cubic BAs(111)B covered by hexagonal WC(10-11) was studied in ML-r2SCAN+rVV10 (remark: this method failed a lab check), where its ideal work of separation equals 3.47 J/m^2.

Ba2Au3Zn4Al in P-4m2 was studied in ML-r2SCAN, where its heat of formation equals -0.46 eV per atom.

Within ML-HSE06, a vacant O site in titanium dioxide in P2_1/c (remark: further charges may be stable) is found to have a (+/0) charge transition level above the VBM of 3.50 eV.

Li incorporated on the Cd sublattice in ordered Cd0.5Zn0.5S in Pna2_1 was studied in ML-r2SCAN with HSE06 band edges (remark: further charges may be stable), where its (+/0) charge transition level above the VBM equals 0.20 eV.

Within ML-r2SCAN with HSE06's shift, melt-quenched amorphous Hf0.83Al0.17O1.17N0.5 (remark: a learned potential made the glass; this method failed a lab check) is found to have a predicted Tauc optical gap of 3.75 eV.

YLi3Cl6 in P-3m1 was studied in ML-r2SCAN, where its heat of formation equals -2.31 eV per atom.

a-Fe82Zr18 was studied in ML-r2SCAN (remark: a learned potential made the glass), where its ρ equals 7.47 g/cc.

LaFeF6 in R3m was studied in ML-HSE06, where its high-frequency dielectric constant equals 2.35.

Within ML-r2SCAN+rVV10, the Cu3Au(111)–1L-MoSSe (Se side down) interface is found to have an energy per unit area to separate the interface into unrelaxed slabs of 0.75 J/m^2.

Within ML-r2SCAN, Na2TlLaF8 in Pmmm is found to have an effective hole mass of 4.6 mₑ.

Within ML-r2SCAN with HSE06's shift, melt-quenched amorphous Te39Se34Ge17Sb10 (remark: a learned potential made the glass; this method failed a lab check) is found to have a predicted Tauc optical gap of 0.96 eV.

Tl3Sc5O12 in Pc was studied in ML-HSE06, where its predicted energy gap equals 2.76 eV.